## film of a-Sr0.6Ti0.4O1.4 on 4H-SiC
ML-r²SCAN with hybrid band edges results
remark: a learned potential made the glass; this method failed a lab check
electron barrier: 0.06 eV

## film of a-Si0.6Al0.4N1.2 on WSe2 monolayer
ML-r²SCAN with hybrid band edges results
remark: a learned potential made the glass; this method failed a lab check
electron barrier: 1.10 eV

## film of a-Al0.8Hf0.2O1.37N0.15 on 4H-SiC
ML-r²SCAN with hybrid band edges results
remark: a learned potential made the glass; this method failed a lab check
electron barrier: 0.98 eV

## film of a-Be0.8Ho0.2O1.1 on GaN
ML-r²SCAN with hybrid band edges results
remark: a learned potential made the glass; this method failed a lab check; 4f levels left out
electron barrier: 2.44 eV

## film of a-Mg0.8In0.2O1.1 on WSe2 monolayer
ML-r²SCAN with hybrid band edges results
remark: a learned potential made the glass; this method failed a lab check
electron barrier: 1.12 eV

## amorphous PYO4 on GaSb
ML-r²SCAN with hybrid band edges results
remark: a learned potential made the glass; this method failed a lab check
electron barrier: 3.44 eV

## film of a-Be0.9In0.1O1.05 on 4H-SiC
ML-r²SCAN with hybrid band edges results
remark: a learned potential made the glass; this method failed a lab check
electron barrier: 0.52 eV

## film of a-Hf0.8Ti0.2O1.71N0.19 on MoS2 monolayer
ML-r²SCAN with hybrid band edges results
remark: a learned potential made the glass; this method failed a lab check
electron barrier: 1.62 eV